ML estimates for possibly hypothetical materials (not simulated directly)

* triclinic BaAg4F6 (P1): ML-r²SCAN 11 component of the elastic stiffness tensor in Voigt notation 68 GPa
* tetragonal BiBr4 (I4/mmm), T = 300 K: ML-r2SCAN+rVV10 lattice thermal conductivity 0.56 W/m·K
* orthorhombic Sr2MgGe3 (Fmmm): ML-r²SCAN imaginary part of the interband dielectric function at 1.5 eV 8.6
* orthorhombic ScPdSi2 (Fmmm): ML-r²SCAN imaginary part of the interband dielectric function at 1.5 eV 21.4